Learned estimates of DFT results

* CoSi2N3 (space group Cmc21): ML-GGA-PBEsol ΔH_f -0.74 eV per atom
* CaBe5P4(10-10) slab (space group P63mc): ML-RPBE RPBE E_ad(OH) -0.69 eV
* SnSe2(0001) (P-3m1)/Zn2PN3(100) (Cmc21) stack: ML-r2SCAN+rVV10 with HSE06 band edges band offset VBM(SnSe2) − VBM(Zn2PN3) -0.28 eV
* Mg16ZrGe15O48 (space group P-1): ML-r2SCANh ΔH_f -2.37 eV per atom